Estimates for ideal, clean interfaces

With ML-predicted r²SCAN+rVV10, we obtain for P-6m2 tantalum nitride (11-20) grown on R-3m RbHoS2(10-14) (remark: this method failed a lab check: work of separation) a work of separation W_sep of 1.55 J/m^2.
Calculations on R-3 TiNb3O6(10-11) grown on R-3m SmSI(0001) with ML-predicted r²SCAN+rVV10 yield a work of separation W_sep of 0.37 J/m^2.
With ML-predicted r²SCAN+rVV10, we obtain for Im-3m chromium(100) grown on Pa-3 copper disulfide (100) a work of separation W_sep of 4.12 J/m^2.
With ML-predicted r²SCAN+rVV10, we obtain for F-43m SiGe(110) on P21/c Sr2B2O5(100) a work of separation W_sep of 0.93 J/m^2.